Estimated by a model fitted to DFT

ML-estimated HSE06 predicts that the first-neighbour pair formed by Ga on the Zn sublattice and the P-on-In substitution in InGaZnO4 (space group P2/m) (an ordered alloy) has a binding energy for Ga_Zn(+1) + P_In(+2) → Ga_Zn–P_In(+3) of -0.46 eV.
ML-HSE06 predicts that Li on the Ge site paired with Nb in place of one Ge atom in quartz-type GeO2 (remark: shallow levels aren't counted) has a thermodynamic charge transition level (0/-1) from the valence band of 2.63 eV.
ML-estimated HSE06 predicts that Bi substituting for Ge with the Te-on-Ge substitution as its nearest neighbour in α-Ge (remark: shallow levels aren't counted) has a thermodynamic charge transition level (+3/+1) from the valence band of 0.24 eV.
ML-predicted HSE06 predicts that the In_Zr-Mg_Zr complex in monoclinic ZrO2 (remark: shallow levels aren't counted) has a -1/-3 charge-state transition energy above the VBM of 1.73 eV.
surrogate HSE06 gives a complex of a vacant O site and interstitial N in o-HfO2 (space group Pca21) a binding energy of the pair in charge state -1 of 1.14 eV.
ML-r2SCAN predicts that interstitial Bi, q = +5 in Sc2O3 (space group Ia-3) (bixbyite) has a migration barrier of 2.39 eV.
ML-predicted HSE06 predicts that the first-neighbour pair formed by S substituting for O and Al at a site normally held by O in α-Al2O3 has an energy released by the reaction Al_O(+1) + S_O(0) → Al_O–S_O(+1) of 1.34 eV.
ML-predicted HSE06 predicts that a Mg_Si substitution next to a Co atom at an interstitial site in diamond cubic Si (space group Fd-3m) has an energy released by the reaction Mg_Si(0) + Co_i(+1) → Mg_Si–Co_i(+1) of 0.96 eV.